Estimates, from a fitted model

Each compound, then its ML-estimated temperature of fusion [K]
GdRu is 1698
Hf2Ge5Pd3 is 1362
CePt3 (Pm-3m) is 1955
Os0.01Zr0.99Br2.87 is 877
MnN2 (Pnnm) is 1163
SrNa2Mg(VO4)2 is 1404
Ba3Bi2AsRh3Se10 is 1151
BaTb2O4 is 2351
MgIn2Ge2 is 725
Sb2IrO7 is 1545
Zn4Ga2Cu6Sn3Se16 is 1160
NdReSb4 is 1488
CeGe2O4 (Pbcn) is 1402
LaW2 is 2125
KHCl0.98F1.02 is 480
PrH2Br is 1172
Al4GeS3 is 1357
Ga8Mo3 is 1425
LiBr0.12Cl0.88 is 839
ScInTeCO3 is 1236
K6Se3I2O16 is 876
Pd8Co is 1610
CaP2 is 1358
GdAl13 is 1124